compound; space group; system; theory; remark; result
CuSnO3; R-3; (0001) surface, from the bulk band edges; ML-r²SCAN; -; IP 6.26 eV
ThNH; R-3m; -; ML-r²SCAN; without LO-TO splitting; highest phonon wavenumber at q = 0 (without LO–TO splitting) 1090 1/cm